Estimated by a model fitted to DFT

We ran ML-predicted HSE06 on a single Mo atom replacing Ga adjacent to Te occupying one O site in beta-Ga2O3 [C2/m] and found that its binding energy (positive if they attract) (Fermi level at the conduction band's bottom) is 0.3 eV.
When a complex of substitutional indium on the germanium sublattice and nitrogen replacing an oxygen atom in rutile GeO2 [P42/mnm] is calculated with ML-predicted HSE06, the stabilization energy of the pair in In_Ge(0) + N_O(+4) → In_Ge–N_O(+4) is 2.37 eV.
When Sc substituting for Hf paired with a Zr_i interstitial in HfZrO4 [Pc] (an ordered alloy) is calculated with estimated HSE06, the complex binding energy, Sc_Hf(-1) + Zr_i(+1) → Sc_Hf–Zr_i(0) is 0.53 eV.
We ran surrogate HSE06 on N at a site normally held by P adjacent to one F atom in place of a host P atom in zinc-blende InP [F-43m] and found that its binding energy (positive if they attract) (F_P(+2) + N_P(0) → F_P–N_P(+2)) is 0.23 eV.